Machine-learning estimates, not calculations

crystal & functional & remark & ideal work of separation [J m-2] \\
\hline
cubic NbIr$_3$(100)/hexagonal PdTe(10$\bar{1}$0) interface & ML-r²SCAN+rVV10 & - & 3.1 \\
Im-3m Li(110) on I4/mcm Ni2B(110) & ML-r²SCAN+rVV10 & - & 2.9 \\
trigonal Ta$_2$N(10$\bar{1}$0)/tetragonal CuInSe$_2$(101) interface & ML-r²SCAN+rVV10 & this method failed a lab check: work of separation & 2.3 \\
tetragonal Ba$_2$SnO$_4$(001)/cubic CdS(100) interface & ML-r²SCAN+rVV10 & - & 0.8 \\
hexagonal NbB$_2$(11$\bar{2}$0)/tetragonal KAgO(110) interface & ML-r²SCAN+rVV10 & this method failed a lab check: work of separation & 1.8 \\
cubic YMg(100)/tetragonal TiH$_2$(101) interface & ML-r²SCAN+rVV10 & - & 2 \\
cubic Rh(110)/tetragonal Pt$_3$Ge(211) interface & ML-r²SCAN+rVV10 & - & 4 \\
tetragonal Ni$_2$B(101)/tetragonal AlInAs$_2$(100) [zincblende (110)] interface & ML-r²SCAN+rVV10 & this method failed a lab check: work of separation & 2.5 \\